Values estimated by a neural network for known or invented materials (not simulated directly)

| formula | space group | functional | estimated energy gap [eV] |
|---|---|---|---|
| GaCo$_2$Zr$_5$ | I4/mcm, No. 140 | ML-DFT (r2SCAN) | 0.00 |